Values estimated by a neural network for materials that may not exist (not calculations)

[ML-r2SCAN+U] PbCo₂(SbO₄)₂ (P-1, No. 2), at 300 K: thermal diffusivity due to phonons = 0.70 mm²/s
[ML-r2SCAN meta-GGA] Cu₁₁Mg₄O₁₅ (Pm, No. 6): cohesive energy = 4.35 eV/atom
[ML-r2SCAN meta-GGA] MgSeF (C2, No. 5), at 300 K: κ_ph ∥ c = 3.9 W/(m K)
[ML-r2SCAN meta-GGA] V₂RePd (Fm-3m, No. 225): energy gain of the FM state over the most stable alternative spin configuration = 3 meV per magnetic atom